Machine-learning estimates, not calculations

When Au (111) grown on hexagonal CuAlO2 (11-20) is calculated with estimated r2SCAN+rVV10 (remark: this method failed a lab check: work of separation), the work per unit area to separate the interface into two free surfaces is 1.11 J m⁻².

We ran estimated r2SCAN+rVV10 on HgPo (100) grown on Ru (0001) and found that its work per unit area to separate the interface into two free surfaces is 2.45 J m⁻².

We ran estimated r2SCAN+rVV10 on NbAu2 (10-10) grown on Cu3Sn (001) and found that its work per unit area to separate the interface into two free surfaces is 3.32 J m⁻².

When C2/m Hf2Te(001) on Fm-3m LaMg3(100) is calculated with estimated r2SCAN+rVV10, the work per unit area to separate the interface into two free surfaces is 1.31 J m⁻².

When P63/mmc Tm(0001) on R-3m RbHoSe2(10-14) is calculated with estimated r2SCAN+rVV10 (remark: this method failed a lab check: work of separation), the work per unit area to separate the interface into two free surfaces is 1.43 J m⁻².

When ErAs (100) grown on NdS2 (010) is calculated with estimated r2SCAN+rVV10 (remark: this method failed a lab check: work of separation), the work per unit area to separate the interface into two free surfaces is 0.88 J m⁻².

We ran estimated r2SCAN+rVV10 on BaAg5 (10-10) grown on Tl (0001) and found that its work per unit area to separate the interface into two free surfaces is 1.19 J m⁻².

We ran estimated r2SCAN+rVV10 on P213 RhSi(110) on F-43m CuBr(110) (remark: this method failed a lab check: work of separation) and found that its work per unit area to separate the interface into two free surfaces is 0.9 J m⁻².